Surrogate-model predictions (not calculations).

According to ML-r2SCAN meta-GGA, a neutral Ti vacancy in MgTiO3 in Pnma (Ti-rich) has an E_form of 14.60 eV.
At the ML-r2SCAN meta-GGA level, a neutral Zn vacancy in trigonal ZnGe4O9 in P321, no. 150 (zinc-rich environment) shows an E_form of 7.87 eV.
At the ML-r2SCAN+rVV10 level, a neutral Ag vacancy in monoclinic Ag2ZnPbSSe3 in Cm, no. 8 (silver-rich environment) shows an E_form of 0.46 eV.
According to ML-r2SCAN+U, a neutral O vacancy in orthorhombic GaCo3Bi2TeO12 in Pmc21, no. 26 (oxygen-rich environment) has an E_form of 1.97 eV.
At the ML-r2SCAN+rVV10 level, a neutral Se vacancy in cubic BeSc2Se4 in Fd-3m, no. 227 (selenium-rich environment) shows an E_form of 3.35 eV.
According to ML-r2SCAN meta-GGA, a neutral Ni vacancy in KNiPdSe5 in P21/m (Ni-rich) has an E_form of 1.41 eV.
At the ML-r2SCAN meta-GGA level, a neutral In vacancy in orthorhombic In3PS2 in Immm, no. 71 (indium-rich environment) shows an E_form of 0.16 eV.
According to ML-HSE06 hybrid DFT, a neutral O vacancy in monoclinic NbSbO5 in C2, no. 5 (oxygen-rich environment) has an E_form of 2.44 eV.
At the ML-r2SCAN+rVV10 level, a neutral Sb vacancy in tetragonal GaScSb2 in P-4m2, no. 115 (antimony-rich environment) shows an E_form of 2.14 eV.
At the ML-r2SCAN meta-GGA level, a neutral Sm vacancy in orthorhombic SmYGe2 in Pmn21, no. 31 (samarium-rich environment) shows an E_form of 3.41 eV.
According to ML-r2SCAN meta-GGA, a neutral Sc vacancy in monoclinic Er5Sc2 in C2/c, no. 15 (scandium-rich environment) has an E_form of 1.73 eV.
According to ML-r2SCAN meta-GGA, a neutral Sc vacancy in cubic Sc4Pd3CuSn4 in P-43m, no. 215 (scandium-rich environment) has an E_form of 2.81 eV.
At the ML-r2SCAN meta-GGA level, a neutral Hg vacancy in rhombohedral Pt3Hg2Bi2 in R-3m, no. 166 (mercury-rich environment) shows an E_form of 0.79 eV.
According to ML-r2SCAN meta-GGA, a neutral N vacancy in monoclinic C14H20N4S in P21, no. 4 (nitrogen-rich environment) has an E_form of 1.12 eV.
According to ML-r2SCAN meta-GGA, a neutral Mn vacancy in tetragonal LuMn2Ge2 in I4/mmm, no. 139 (manganese-rich environment) has an E_form of 1.20 eV.
According to ML-r2SCAN meta-GGA, a neutral P vacancy in trigonal W14Zn12P13 in P-31m, no. 162 (phosphorus-rich environment) has an E_form of 2.31 eV.
According to ML-r2SCAN meta-GGA, a neutral O vacancy in cubic magnesium gallium oxide (MgGa2O4) in Fd-3m, no. 227 (oxygen-rich environment) has an E_form of 5.78 eV.
According to ML-r2SCAN+rVV10, a neutral Te vacancy in Ir3Te6S2 in Cmc21 (Te-rich) has an E_form of 1.88 eV.
According to ML-r2SCAN meta-GGA, a neutral Y vacancy in YRhCo2 in Cmcm (Y-rich) has an E_form of 3.61 eV.
At the ML-r2SCAN meta-GGA level, a neutral S vacancy in tetragonal La6Ge3SeS2 in I4, no. 79 (sulfur-rich environment) shows an E_form of 5.19 eV.
At the ML-r2SCAN meta-GGA level, a neutral N vacancy in orthorhombic NiIn2SiN4 in Pmn21, no. 31 (nitrogen-rich environment) shows an E_form of 1.44 eV.
At the ML-r2SCAN meta-GGA level, a neutral N vacancy in tetragonal Al4TiN5 in I4/m, no. 87 (nitrogen-rich environment) shows an E_form of 4.13 eV.
At the ML-r2SCAN meta-GGA level, a neutral Al vacancy in tetragonal LuAl3 in P-4m2, no. 115 (aluminum-rich environment) shows an E_form of 1.48 eV.
According to ML-r2SCAN meta-GGA, a neutral Cu vacancy in orthorhombic LaCu3Ge3Au5 in Cmcm, no. 63 (copper-rich environment) has an E_form of 0.45 eV.
At the ML-r2SCAN meta-GGA level, a neutral O vacancy in tetragonal AgCd2(PO4)2 in I4cm, no. 108 (oxygen-rich environment) shows an E_form of 1.88 eV.
According to ML-r2SCAN meta-GGA, a neutral Ba vacancy in triclinic Ba5Sr2Y2Bi2PbO16 in P-1, no. 2 (barium-rich environment) has an E_form of 6.89 eV.
According to ML-r2SCAN meta-GGA, a neutral Si vacancy in langasite-type catangasite (silicon-rich environment) has an E_form of 12.46 eV.
According to ML-r2SCAN meta-GGA, a neutral O vacancy in tetragonal GaTa4O6 in P4/mmm, no. 123 (oxygen-rich environment) has an E_form of 5.17 eV.
According to ML-r2SCAN meta-GGA, a neutral N vacancy in orthorhombic ThZr2N4 in Pnma, no. 62 (nitrogen-rich environment) has an E_form of 2.15 eV.
According to ML-r2SCAN+U, a neutral P vacancy in tetragonal RbMoO(PO4)Cl in P4/nmm, no. 129 (phosphorus-rich environment) has an E_form of 9.84 eV.
According to ML-r2SCAN+rVV10, a neutral O vacancy in monoclinic diselenium pentoxide (Se2O5) in P21/c, no. 14 (oxygen-rich environment) has an E_form of 0.63 eV.
At the ML-r2SCAN meta-GGA level, a neutral Rh vacancy in RhPt2Zn in P4/mmm (Rh-rich) shows an E_form of 0.97 eV.